Estimated by a model fitted to DFT

At the ML-estimated HSE06 level, Mg_Hf–O_i in monoclinic hafnium(IV) oxide (remark: shallow levels aren't counted) shows a charge-state transition level (0/2-) referenced to the VBM of 1.73 eV. At the ML-HSE06 level, Ti_Si–Cu_i in 4H-carborundum (remark: shallow levels aren't counted) shows a charge-state transition level (+/0) referenced to the VBM of 2.4 eV. At the surrogate HSE06 level, La_Al–W_Al in corundum (aluminum(III) oxide) (remark: shallow levels aren't counted) shows a charge-state transition level (2-/3-) referenced to the VBM of 7.78 eV.